Estimates, from a fitted model

Columns: ML-estimated elastic constant C12 [GPa]; ML-estimated heat conductivity [W/(m K)]; ML-estimated Debye temperature [K]; ML-estimated formation enthalpy per atom [eV/atom]; ML-estimated highest zone-center phonon frequency [cm⁻¹]
Mn2LuB2Te 58, 6.9, 369, -0.60, 621
Nd12CaSb9As13 49.7, 5.8, 244, -1.1, 218
Mo0.95Fe0.05 (No. 229) 162, 88, 455, 0.01, 278
Ca2.99Mg0.01Fe1.89Al0.11Si3O12 89, 7.2, 727, -3.0, 963
Ti0.69P0.31 113, 8.5, 504, -1.1, 432
BaTa2O6 68, 2.54, 394, -3.2, 902
Fe3Ni7Pt 155, 85, 404, -0.14, 292
Mo2LuAsP4 85, 8.0, 464, -0.73, 445